However they are worded, all statements below give machine-learned estimates of the named method's results, not calculations or measurements. Some random noise has been added.

Entry for Pt at an interstitial site bound to the dopant-decorated vacancy Al3V in Ge (Fd-3m): surrogate HSE06 interstitial binding energy (relative to the existing neutral cluster and a distant neutral interstitial, positive if bound) = 4.2 eV.
Entry for germanium with a substitutional W atom sitting right next to a substitutional F atom: surrogate HSE06 pair binding energy (neutral charge states, negative if unbound) = about 1.94 eV.
Surrogate HSE06 | a vacancy decorated with one Ge and one Al on adjacent substitutional sites in Si | total binding energy (fully separated minus clustered, neutral charge states throughout) | about 2.34 eV
The binding energy (energy released when two neutral defects form a neutral pair) obtained with surrogate HSE06 for a defect pair in Si (Fd-3m) with a single Mo interstitial next to Co substituting for Si is about 2.55 eV.
If surrogate HSE06 is used for the nearest-neighbour configuration of Ru occupying one Ge site and Sr occupying one Ge site in Ge (Fd-3m), the resulting neutral-pair binding energy (positive when the pair is more stable than its separate neutral parts) is about 1.52 eV.
The short answer is that the surrogate HSE06 defect-defect binding energy for SiGe, ordered as zinc blende (the real alloy is random) containing an extra Au atom between lattice sites and vanadium substituting for Si as nearest neighbours (remark: all defects neutral) is 1.4 eV.
In the case of the B_Si substitutional defect immediately neighbouring a substitutional Ta atom in silicon (remark: all defects neutral), the defect-defect binding energy from surrogate HSE06 is 1.9 eV.
In this work, the neutral-pair binding energy for the 1NN complex of a single Cd atom replacing Si with a single H interstitial in SiGe, ordered as zinc blende (the real alloy is random) at the surrogate HSE06 level is 2.06 eV.
Next is the Sc interstitial held at a vacancy whose nearest neighbours include three Mg in Si (remark: all defects neutral), where surrogate HSE06 puts the binding energy of the added interstitial at 2.4 eV.
